Ca2 O6 Ru1 S1 (space group P2_1/c, no. 14)
functional: ML-r2SCAN+U shifted to the HSE06 gap
birefringence at 589 nm: 0.107

C10H4N2S2 (space group P-1, no. 2)
functional: ML-r2SCAN+rVV10 shifted to the HSE06 gap
birefringence at 589 nm: 1.01

Ca1 Cd1 Nb8 O22 (space group P2/m, no. 10)
functional: ML-r2SCAN shifted to the HSE06 gap
birefringence at 589 nm: 0.072

YSbO4 (space group Cmmm)
functional: ML-r2SCAN+U shifted to the HSE06 gap
birefringence at 589 nm: 0.108

O4 S2 Si1 (space group I-42d, no. 122)
functional: ML-r2SCAN shifted to the HSE06 gap
birefringence at 589 nm: 0.072

K3Bi2PuS6 (space group C2/m)
functional: ML-r2SCAN+rVV10 shifted to the HSE06 gap
birefringence at 589 nm: 0.200

Cd5 I4 P2 (space group Pm, no. 6)
functional: ML-r2SCAN+rVV10 shifted to the HSE06 gap
birefringence at 589 nm: 0.065

Ba1 Mg3 O14 Se2 W2 (space group P2/c, no. 13)
functional: ML-r2SCAN shifted to the HSE06 gap
birefringence at 589 nm: 0.098

Ag2 Ge1 S1 Sr1 Te3 (space group P2/m, no. 10)
functional: ML-r2SCAN+rVV10 shifted to the HSE06 gap
birefringence at 589 nm: 0.60

orthorhombic perovskite SmRhO3
functional: ML-r2SCAN shifted to the HSE06 gap
birefringence at 589 nm: 0.173

LiAgV2O4F4 (space group P2/c)
functional: ML-r2SCAN shifted to the HSE06 gap
birefringence at 589 nm: 0.31

Nd1 P1 Se1 (space group Pnma, no. 62)
functional: ML-r2SCAN shifted to the HSE06 gap
birefringence at 589 nm: 0.44

Mo2 O12 Sr1 V2 (space group P2_1/c, no. 14)
functional: ML-r2SCAN shifted to the HSE06 gap
birefringence at 589 nm: 0.122

Ga5 Ni1 O24 Sc6 (space group R3, no. 146)
functional: ML-r2SCAN+U shifted to the HSE06 gap
birefringence at 589 nm: 0.193

Ba1 N4 Sr2 W1 (space group Pmn2_1, no. 31)
functional: ML-r2SCAN shifted to the HSE06 gap
birefringence at 589 nm: 0.036

Ga1 Rb3 Sb2 (space group Ibam, no. 72)
functional: ML-r2SCAN+rVV10 shifted to the HSE06 gap
birefringence at 589 nm: 0.58

H24 N22 O8 (space group P-1, no. 2)
functional: ML-r2SCAN+rVV10 shifted to the HSE06 gap
birefringence at 589 nm: 0.41

Cu1 Mg15 S16 (space group I4/mmm, no. 139)
functional: ML-r2SCAN+rVV10 shifted to the HSE06 gap
birefringence at 589 nm: 0.118

Cl1 Pr3 S8 Si2 (space group C2/c, no. 15)
functional: ML-r2SCAN shifted to the HSE06 gap
birefringence at 589 nm: 0.046

HfV3Co2W4O23 (space group R3m)
functional: ML-r2SCAN+U shifted to the HSE06 gap
birefringence at 589 nm: 0.071

LiUGeO5 (space group C2/c)
functional: ML-r2SCAN+U shifted to the HSE06 gap
birefringence at 589 nm: 0.069

Bi1 K2 P6 S18 Sb2 Tl1 (space group R-3, no. 148)
functional: ML-r2SCAN+rVV10 shifted to the HSE06 gap
birefringence at 589 nm: 0.216

As1 F7 Pb1 (space group P-1, no. 2)
functional: ML-r2SCAN+rVV10 shifted to the HSE06 gap
birefringence at 589 nm: 0.0219

AcNdSb3As3O12 (space group P21)
functional: ML-r2SCAN shifted to the HSE06 gap
birefringence at 589 nm: 0.064

Ba1 F8 Hg2 (space group I422, no. 97)
functional: ML-r2SCAN shifted to the HSE06 gap
birefringence at 589 nm: 0.173

Mn3 Mo3 Ni1 O13 (space group P2_1/m, no. 11)
functional: ML-r2SCAN+U shifted to the HSE06 gap
birefringence at 589 nm: 0.087

Ga2 Mn2 Rb4 S15 Zr4 (space group P-6m2, no. 187)
functional: ML-r2SCAN shifted to the HSE06 gap
birefringence at 589 nm: 0.29

Al4 Mg1 S7 (space group Pmn2_1, no. 31)
functional: ML-r2SCAN shifted to the HSE06 gap
birefringence at 589 nm: 0.031

Bi3 Ce1 K3 S8 (space group R-3m, no. 166)
functional: ML-r2SCAN+rVV10 shifted to the HSE06 gap
birefringence at 589 nm: 0.46

C5H7BrO2Pd (space group P-1, no. 2)
functional: ML-r2SCAN+rVV10 shifted to the HSE06 gap
birefringence at 589 nm: 0.245

As1 F10 H1 Pb2 (space group P-1, no. 2)
functional: ML-r2SCAN+rVV10 shifted to the HSE06 gap
birefringence at 589 nm: 0.036

Bi2 Li3 S6 Sc1 (space group C2/m, no. 12)
functional: ML-r2SCAN shifted to the HSE06 gap with spin–orbit coupling
birefringence at 589 nm: 0.43